Crystal; Symmetry; Theory; Static ε_r
Ge4Se3S; P-1; ML-r2SCAN and r2SCAN+rVV10; 18.8
bismuth niobate; C2/c, No. 15; ML-r2SCAN0; 55.6
RbCu6SbO6; R-3m; ML-DFT-r2SCAN; 8.9
BaMnCl₅; Cc, No. 9; ML-r2SCAN+U+rVV10 and HSE06; 8.4
NSF₃; Cmcm, No. 63; ML-r2SCAN and r2SCAN+rVV10; 3.68
La2Al2GeS8; Cmc21; ML-r2SCAN and r2SCAN+rVV10; 12.8
MgSn(PO₄)₂; C2/m, No. 12; ML-DFT-r2SCAN; 7.9
C₈H₁₀BaN₄O₈; P1̄, No. 2; ML-r2SCAN and r2SCAN+rVV10; 5.24
Li₄SnRuO₆; C2, No. 5; ML-DFT-r2SCAN; 17.3
lithium metazirconate; C2/c, No. 15; ML-DFT-HSE06; 32.4
ScIn₂Ga₃O₉; P6₃cm, No. 185; ML-DFT-r2SCAN; 12.6
PdZr(O₂)₂; C2/m, No. 12; ML-DFT-r2SCAN; 14.9